Estimates, from a fitted model

ML-estimated band-gap energy [eV]
germanium diphosphide (GeP$_2$): 1.47
CsErHgTe$_5$Se$_4$: 1.16
Li$_2$Sn$_3$NiSe$_8$: 0.90
Tb$_4$GaSbO$_9$ (space group Aea2, No. 41): 3.92
Sn$_{0.9}$Bi$_{0.1}$O$_2$: 3.78
Ag2S4GeZn: 2.54
Te$_2$P$_2$H$_{12}$O$_{13}$: 4.61
Zn2Zr3S9: 1.83